Approximate values from a learned model for materials that may not exist (not simulated directly).

Calculations on a film of Ru(0001) on LiYF4(112) (scheelite structure) with ML-r2SCAN+rVV10 with HSE06 band edges yield an n-type Schottky barrier height of 4.2 eV. With ML-r2SCAN+rVV10 with HSE06 band edges, we obtain for a film of Fe(110) on MgTiO3(10−14) (ilmenite structure) an n-type Schottky barrier height of 1.0 eV. Calculations on a film of Cu(001) on LaInO3(100) (orthorhombic perovskite structure) with ML-r2SCAN+rVV10 with HSE06 band edges yield an n-type Schottky barrier height of 1.5 eV. Calculations on Sb(0001) on WO3(−101) (monoclinic tungsten trioxide structure) with ML-r2SCAN+rVV10 with HSE06 band edges yield an n-type Schottky barrier height of 0.1 eV. With ML-r2SCAN+rVV10 with HSE06 band edges, we obtain for a film of Na(110) on NaTaO3(120) (orthorhombic perovskite structure) an n-type Schottky barrier height of -0.4 eV. With ML-r2SCAN+rVV10 with HSE06 band edges, we obtain for Tl(0001) on ZrSiO4(100) (zircon structure) an n-type Schottky barrier height of 1.5 eV. With ML-r2SCAN+rVV10 with HSE06 band edges, we obtain for a film of V(110) on ThO2(110) (fluorite structure) an n-type Schottky barrier height of 1.6 eV. With ML-r2SCAN+rVV10 with HSE06 band edges, we obtain for a film of Os(0001) on WO3(001) (monoclinic tungsten trioxide structure) an n-type Schottky barrier height of 0.3 eV. Calculations on a film of Zn(0001) on Ta2O5(110) (B-type pentoxide structure) with ML-r2SCAN+rVV10 with HSE06 band edges yield an n-type Schottky barrier height of 1.6 eV. With ML-r2SCAN+rVV10 with HSE06 band edges, we obtain for a film of Pt3Sn(111) on MgWO4(−111) (wolframite structure) an n-type Schottky barrier height of 1.1 eV. With ML-r2SCAN+rVV10 with HSE06 band edges, we obtain for a film of Pd(001) on SrHfO3(001) (orthorhombic perovskite structure) an n-type Schottky barrier height of 2.7 eV. Calculations on a film of TiAl(101) on CdF2(110) (fluorite structure) with ML-r2SCAN+rVV10 with HSE06 band edges yield an n-type Schottky barrier height of -0.1 eV. With ML-r2SCAN+rVV10 with HSE06 band edges, we obtain for a film of In(101) on SnO2(110) (rutile structure) an n-type Schottky barrier height of -0.5 eV. Calculations on a film of W(110) on LaGaO3(010) (orthorhombic perovskite structure) with ML-r2SCAN+rVV10 with HSE06 band edges yield an n-type Schottky barrier height of 2.1 eV. Calculations on Al3Sc(111) on NaCl(110) (rock salt structure) with ML-r2SCAN+rVV10 with HSE06 band edges yield an n-type Schottky barrier height of 2.4 eV. With ML-r2SCAN+rVV10 with HSE06 band edges, we obtain for a film of Au(001) on Ta3N5(011) (pseudobrookite structure) an n-type Schottky barrier height of 0.3 eV. With ML-r2SCAN+rVV10 with HSE06 band edges, we obtain for a film of TiN(001) on SrMoO4(112) (scheelite structure) an n-type Schottky barrier height of 0.5 eV. Calculations on a film of Rh(001) on YTaO4(010) (M′-fergusonite structure) with ML-r2SCAN+rVV10 with HSE06 band edges yield an n-type Schottky barrier height of 1.6 eV. With ML-r2SCAN+rVV10 with HSE06 band edges, we obtain for a film of NiAl(110) on MgWO4(010) (wolframite structure) an n-type Schottky barrier height of 0.6 eV. Calculations on Cu3Au(111) on MgGa2O4(001) (spinel structure) with ML-r2SCAN+rVV10 with HSE06 band edges yield an n-type Schottky barrier height of 1.8 eV. Calculations on a film of Cu(111) on PbO(001) (litharge structure) with ML-r2SCAN+rVV10 with HSE06 band edges yield an n-type Schottky barrier height of 0.7 eV. With ML-r2SCAN+rVV10 with HSE06 band edges, we obtain for Os(0001) on BaO-ended BaSnO3(001) (cubic perovskite structure) an n-type Schottky barrier height of -0.1 eV. With ML-r2SCAN+rVV10 with HSE06 band edges, we obtain for a film of Ce(001) on YF3(010) (β-YF3 structure) an n-type Schottky barrier height of 2.5 eV. Calculations on TiAl(101) on Si3N4(10−10) (β-silicon nitride structure) with ML-r2SCAN+rVV10 with HSE06 band edges yield an n-type Schottky barrier height of 3.1 eV. Calculations on a film of Li(110) on MgF2(100) (rutile structure) with ML-r2SCAN+rVV10 with HSE06 band edges yield an n-type Schottky barrier height of 1.4 eV. Calculations on a film of Cu3Au(111) on ZrSiO4(100) (zircon structure) with ML-r2SCAN+rVV10 with HSE06 band edges yield an n-type Schottky barrier height of 2.1 eV. Calculations on Cu(111) on Y2SiO5(−111) (X2 oxyorthosilicate structure) with ML-r2SCAN+rVV10 with HSE06 band edges yield an n-type Schottky barrier height of 3.0 eV. With ML-r2SCAN+rVV10 with HSE06 band edges, we obtain for Os(0001) on KTaO3(110) (cubic perovskite structure) an n-type Schottky barrier height of 0.0 eV. With ML-r2SCAN+rVV10 with HSE06 band edges, we obtain for Rh(111) on HfGeO4(001) (scheelite structure) an n-type Schottky barrier height of 2.3 eV. Calculations on a film of Pb(111) on Zr-terminated SrZrO3(101) (orthorhombic perovskite structure) with ML-r2SCAN+rVV10 with HSE06 band edges yield an n-type Schottky barrier height of 2.0 eV. Calculations on a film of Al(111) on MgSiN2(100) (β-NaFeO2 structure) with ML-r2SCAN+rVV10 with HSE06 band edges yield an n-type Schottky barrier height of 2.7 eV. Calculations on Ca(111) on AlF3(01−12) (rhombohedral trifluoride structure) with ML-r2SCAN+rVV10 with HSE06 band edges yield an n-type Schottky barrier height of 2.2 eV.